# Learned estimates of DFT results for real and hypothetical materials (not calculations)

[ML-DFT-r2SCAN] Bi6C7Cs2O7Pb (space group C2, No. 5): bulk modulus = 19.1 GPa